Rough figures, taken from calculations and perturbed at random

approximate HSE06 run on zinc-blende InP (space group F-43m), C_P substitutional defect directly beside Zn at a site normally held by In (remark: C_P–Zn_In(+2) can rearrange into a lower defect; the host may rearrange around C_P–Zn_In(+2)) finished: association energy for C_P(-1) + Zn_In(-1) + 4 h⁺ → C_P–Zn_In(+2) = 0.57 eV
approximate HSE06 run on c-BAs, Si_B-V_B complex finished: charge-conserving binding energy for Si_B(+1) + v_B(-3) → Si_B–v_B(-2) = 1.97 eV
approximate HSE06 run on baddeleyite (ZrO2), La substituting for Zr paired with a N_O substitution finished: energy released by the reaction La_Zr(-1) + N_O(+2) → La_Zr–N_O(+1) = 0.72 eV
approximate HSE06 run on zinc-blende GaAs (space group F-43m), Se on As's site next to a vacancy of Ga (remark: v_Ga can rearrange into a lower defect) finished: binding energy in the neutral charge state = 1.39 eV
approximate HSE06 run on quartz-type GeO2, complex of aluminum substituting for germanium and silicon on the germanium site finished: binding energy (positive if they attract) (Al_Ge(+1) + Si_Ge(0) → Al_Ge–Si_Ge(+1)) = 0.19 eV
approximate HSE06 run on zinc-blende GaP, complex of Te at a P site and a V_Ga vacancy (remark: v_Ga can rearrange into a lower defect) finished: binding energy (Fermi level at the valence band's top) = 0.89 eV
approximate HSE06 run on 4H-SiC, N at a C site next to S at a C site finished: E_B (neutral) = 0.27 eV
approximate HSE06 run on 2H-WS2, C at a site normally held by S and Re occupying one W site on neighbouring sites (remark: the donor level of Re_W is probably too deep) finished: complex binding energy for total charge 0 = 0.38 eV
approximate HSE06 run on bulk 2H-WSe2, chlorine replacing a selenium atom paired with a chlorine atom occupying a selenium site (remark: Cl_Se–Cl_Se(+2) has its parts in two layers) finished: binding energy (positive if they attract) (Cl_Se(+1) + Cl_Se(+1) → Cl_Se–Cl_Se(+2)) = 0.39 eV
approximate HSE06 run on baddeleyite-type HfO2, Al on Hf's site next to Mg on Hf's site (remark: the host may rearrange around Al_Hf–Mg_Hf(0); the host may rearrange around Al_Hf(+1); the host may rearrange around Mg_Hf(+2)) finished: binding energy (positive if they attract) (Fermi level at the host's own trapped hole's level) = 0.26 eV
approximate HSE06 run on diamond cubic Si (space group Fd-3m), Ge at a site normally held by Si next to interstitial Fe finished: pair binding energy at total charge +1 = 0.04 eV
approximate HSE06 run on sapphire (Al2O3), Ge in place of one Al atom beside F on the O site finished: binding energy in the neutral charge state = 4.34 eV
approximate HSE06 run on wurtzite GaN (space group P63mc), As_N substitution next to a S_N substitution finished: energy gain upon As_N(0) + S_N(+1) → As_N–S_N(+1) = -0.29 eV
approximate HSE06 run on quartz (SiO2) (space group P3221), S_O-F_i complex (remark: S_O–F_i(+3) can rearrange into a lower defect; S_O–F_i(+3) may not be converged; the host may rearrange around S_O–F_i(+3); S_O(+2) may not be converged; the host may rearrange around S_O(+2); F_i(+1) can rearrange into a lower defect; F_i can rearrange into a lower defect) finished: binding energy at E_F = the valence band's top = 2.08 eV
approximate HSE06 run on germanium, Ga on Ge's site next to Sn on Ge's site finished: binding energy of the pair in charge state -1 = -0.04 eV
approximate HSE06 run on bulk 2H-MoS2, H_i interstitial beside carbon in place of one sulfur atom finished: binding energy (positive if they attract) (Fermi level at the conduction band's bottom) = 3.08 eV